Surrogate-model predictions

Formula; Space group; Case; Functional; Remark; Result
MgO (magnesium oxide); -; copper-on-magnesium substitution complexed with a vacant magnesium site; ML-HSE; -; complex binding energy (Cu_Mg[-] + Va_Mg[2-] ⇌ (Cu_Mg–Va_Mg)[3-], isolated defects minus complex) -0.65 eV
β-silicon nitride; P63/m, No. 176; zirconium-on-silicon substitution complexed with the carbon interstitial; ML-predicted HSE; -; complex binding energy (Zr_Si[0] + C_i[+] ⇌ (Zr_Si–C_i)[+], isolated defects minus complex) 0.64 eV
ordered Hf0.5Zr0.5O2; Pc, No. 7; germanium-on-hafnium substitution complexed with a lanthanum-on-zirconium substitution, ordered alloy phase; surrogate HSE; shallow levels aren't counted; ε(+/2+) − Ev 0.4 eV
GaAs (gallium arsenide); -; cadmium-on-gallium substitution complexed with the lithium interstitial; surrogate HSE; -; complex binding energy (neutral defects, isolated defects minus complex) 1.77 eV
zinc-blende SiGe; F-43m; Sb on Si's site next to interstitial Li, an ordered alloy; surrogate HSE; shallow levels aren't counted; ε(0/2+) − Ev 0.9 eV
2H-WS2; P63/mmc; Be on W's site next to In on W's site; ML-predicted HSE; shallow levels aren't counted; Ec − ε(3-/2-) 0.36 eV
beta-Ga2O3; C2/m; K on Ga's site next to a vacancy of Ga; ML-estimated HSE; -; complex binding energy (K_Ga[2-] + Va_Ga[+] ⇌ (K_Ga–Va_Ga)[-], isolated defects minus complex) 2.52 eV
HfO2; Pca21; N on O's site next to interstitial Li; estimated HSE; -; complex binding energy (N_O[5+] + Li_i[+] ⇌ (N_O–Li_i)[6+], isolated defects minus complex) -0.22 eV
argutite (germania); -; lithium-on-germanium substitution complexed with a tin-on-germanium substitution; ML-HSE; shallow levels aren't counted; ε(3-/2-) − Ev 1.81 eV
wurtzite GaN; P63mc; W on Ga's site next to interstitial O; ML-HSE; -; complex binding energy (W_Ga[+] + O_i[2-] ⇌ (W_Ga–O_i)[-], isolated defects minus complex) 1.67 eV
LiTaO3 (lithium tantalate); R3c, No. 161; Be_i migration, rhombohedral, q=+2; surrogate r²SCAN; -; migration barrier 1.03 eV
SiC; P63mc; Cd migration by the vacancy mechanism, 4H, on Si's site, paired with a vacancy of Si, charge 0; estimated HSE; -; migration barrier 5.12 eV
Y2O3 (yttria); Ia-3, No. 206; P_i migration, bixbyite, q=+5; ML-HSE; -; migration barrier 2.73 eV
InGaZnO4 (IGZO); P2/m, No. 10; calcium-on-gallium substitution complexed with the potassium interstitial, ordered alloy phase; ML-estimated HSE; -; complex binding energy (Ca_Ga[0] + K_i[+] ⇌ (Ca_Ga–K_i)[+], isolated defects minus complex) 0.25 eV
InP (indium phosphide); -; diffusion of the C_P-Va_P complex, q=0; ML-predicted HSE; -; migration barrier 2.28 eV
ZnO (zinc oxide); -; fluorine-on-oxygen substitution complexed with an iron-on-zinc substitution; estimated HSE; shallow levels aren't counted; ε(+/2+) − Ev 1.02 eV